# Learned estimates of DFT results for materials that may not exist

When Mg<sub>4</sub>Sb<sub>2</sub>P<sub>3</sub>N<sub>3</sub> [Cmc2<sub>1</sub>, no. 36] (300 K) is calculated with ML-r2SCAN, the median free path (heat carriers) is 68 nm.
When C<sub>3</sub>H<sub>7</sub>N<sub>3</sub>O<sub>5</sub> [C2/c, no. 15] (300 K) is calculated with ML-r²SCAN+rVV10, the median free path (heat carriers) is 8.3 nm.
When CaY<sub>2</sub>O<sub>4</sub> [Pnma, no. 62] (300 K) is calculated with ML-r2SCAN, the median free path (heat carriers) is 7.3 nm.
When Cu<sub>5</sub>Co<sub>13</sub>O<sub>24</sub> [I-4m2, no. 119] (300 K) is calculated with ML-r²SCAN+U, the median free path (heat carriers) is 118 nm.
When CsAu(SO<sub>4</sub>)<sub>2</sub> [P-1, no. 2] (300 K) is calculated with ML-r2SCAN, the median free path (heat carriers) is 4.0 nm.
When KTePO<sub>4</sub> [P-4m2, no. 115] (300 K) is calculated with ML-r2SCAN, the median free path (heat carriers) is 6.6 nm.
We ran ML-r2SCAN on Ca2ScF7 [P21/c] (at 300 K) and found that its median free path (heat carriers) is 9.5 nm.
When Ba<sub>4</sub>ZnIn<sub>3</sub>Sb<sub>3</sub>Te<sub>11</sub> [R3m, no. 160] (300 K) is calculated with ML-r²SCAN+rVV10, the median free path (heat carriers) is 7.9 nm.
We ran ML-r2SCAN on Dy<sub>3</sub>NbFe<sub>2</sub>S<sub>7</sub>O<sub>3</sub> [C222<sub>1</sub>, no. 20] (300 K) and found that its median free path (heat carriers) is 19.2 nm.
We ran ML-r²SCAN+U on layered perovskite K<sub>2</sub>NiF<sub>4</sub> (300 K) and found that its median free path (heat carriers) is 12.1 nm.
When Ba<sub>2</sub>CaSi<sub>2</sub>O<sub>7</sub> [P-42<sub>1</sub>m, no. 113] (300 K) is calculated with ML-r2SCAN, the median free path (heat carriers) is 32.5 nm.
We ran ML-r2SCAN on ThV<sub>2</sub>O<sub>7</sub>·2H<sub>2</sub>O [P-1, no. 2] (300 K) and found that its median free path (heat carriers) is 16.9 nm.
When K6OF4 [R-3c] (at 300 K) is calculated with ML-r²SCAN+rVV10, the median free path (heat carriers) is 8.4 nm.
When Cs<sub>2</sub>Ba<sub>6</sub>Mn<sub>3</sub>Sn<sub>3</sub>TeSe<sub>15</sub> [C2, no. 5] (300 K) is calculated with ML-r²SCAN+rVV10, the median free path (heat carriers) is 15.3 nm.
When KMg2F5 [Cmcm] (at 300 K) is calculated with ML-r2SCAN, the median free path (heat carriers) is 5.2 nm.
When BaHfSe<sub>3</sub> [Pbca, no. 61] (300 K) is calculated with ML-r²SCAN+rVV10, the median free path (heat carriers) is 8.6 nm.
When CaGa<sub>2</sub>Se<sub>2</sub>S<sub>2</sub> [Cccm, no. 66] (300 K) is calculated with ML-r2SCAN, the median free path (heat carriers) is 12.3 nm.
We ran ML-r2SCAN on BaZr2In2Si3O14 [P21/c] (at 300 K) and found that its median free path (heat carriers) is 31.5 nm.
When Cs<sub>2</sub>Se<sub>3</sub> [Cmc2<sub>1</sub>, no. 36] (300 K) is calculated with ML-r²SCAN+rVV10, the median free path (heat carriers) is 11.1 nm.
We ran ML-r2SCAN on Na<sub>2</sub>PbO<sub>2</sub> [C2/c, no. 15] (300 K) and found that its median free path (heat carriers) is 25.4 nm.
We ran ML-r2SCAN on La<sub>2</sub>ScTa<sub>9</sub>O<sub>27</sub> [Fmm2, no. 42] (300 K) and found that its median free path (heat carriers) is 9.6 nm.
We ran ML-r2SCAN on MgGeF<sub>6</sub> [R-3, no. 148] (300 K) and found that its median free path (heat carriers) is 22.6 nm.
When InCaZnF<sub>6</sub> [C2/c, no. 15] (300 K) is calculated with ML-r2SCAN, the median free path (heat carriers) is 9.1 nm.
When Ga<sub>4</sub>Hg<sub>2</sub>GeSe<sub>9</sub> [Pmm2, no. 25] (300 K) is calculated with ML-r2SCAN, the median free path (heat carriers) is 18.8 nm.
When YBi<sub>2</sub>GaO<sub>6</sub> [P2<sub>1</sub>/c, no. 14] (300 K) is calculated with ML-r2SCAN, the median free path (heat carriers) is 21.4 nm.
When Co<sub>2</sub>NiCrF<sub>8</sub> [P2/m, no. 10] (300 K) is calculated with ML-r²SCAN+U, the median free path (heat carriers) is 17.2 nm.
When CaSrF4 [I-43d] (at 300 K) is calculated with ML-r2SCAN, the median free path (heat carriers) is 8.4 nm.
When Fe2SeS3 [Pm] (at 300 K) is calculated with ML-r2SCAN, the median free path (heat carriers) is 58 nm.
When ZnBSbTe [R3m, no. 160] (300 K) is calculated with ML-r²SCAN+rVV10, the median free path (heat carriers) is 141 nm.
When Sr<sub>2</sub>MgWO<sub>6</sub> [Fm-3m, no. 225] (300 K) is calculated with ML-r2SCAN, the median free path (heat carriers) is 3.8 nm.
When Ag<sub>2</sub>TeZnO<sub>4</sub> [P2/m, no. 10] (300 K) is calculated with ML-r²SCAN+U, the median free path (heat carriers) is 7.7 nm.
When Fr<sub>2</sub>Se<sub>3</sub> [Cmc2<sub>1</sub>, no. 36] (300 K) is calculated with ML-r²SCAN+rVV10, the median free path (heat carriers) is 11.7 nm.